Estimated by a model fitted to DFT

cubic LaZn(110)/hexagonal NbB2(10-11) interface by ML-predicted r2SCAN+rVV10 -> interface separation energy 2.59 J/m2
cubic AcH2(111)/tetragonal TaAs(001) interface by ML-predicted r2SCAN+rVV10 -> interface separation energy 2.72 J/m2
bcc W(111)/cubic Ti2C(111) interface by ML-predicted r2SCAN+rVV10 -> interface separation energy 4.63 J/m2
Hf(0001) on NbB(010) (CrB structure) by ML-predicted r2SCAN+rVV10 (remark: this method has passed no lab check, and failed one on pairs that react) -> work of interfacial separation per unit area 4.27 J/m2
P6222 NbGe2(10-10) on Pnma Cr3C(001) by ML-predicted r2SCAN+rVV10 -> interface separation energy 4.76 J/m2
La(111) on top of YVO4(110) by ML-predicted r2SCAN+rVV10 (remark: this method failed a lab check: a work of adhesion's change between two substrates) -> work of interfacial separation per unit area 1.53 J/m2
Sc(0001) on LaScO3(001) (orthorhombic perovskite structure) by ML-predicted r2SCAN+rVV10 (remark: this method failed a lab check: a work of adhesion's change between two substrates) -> work of interfacial separation per unit area 2.15 J/m2
monoclinic Nb2Se3(10-1)/orthorhombic Nb3B4(001) interface by ML-predicted r2SCAN+rVV10 -> interface separation energy 2.19 J/m2
P42/mnm ZnSb2O6(100) on P4/nmm ThOTe(001) by ML-predicted r2SCAN+rVV10 -> interface separation energy 0.32 J/m2
P4/mmm BaNb4O6(001) on P42/mnm V8N(100) by ML-predicted r2SCAN+rVV10 -> interface separation energy 2.67 J/m2
hexagonal NbSi2(10-10)/tetragonal SnO2(110) interface by ML-predicted r2SCAN+rVV10 (remark: this method failed a lab check: work of separation) -> interface separation energy 2.39 J/m2
fcc Cu(100)/orthorhombic Bi2TeO6(010) interface by ML-predicted r2SCAN+rVV10 (remark: this method failed a lab check: work of separation) -> interface separation energy 1.6 J/m2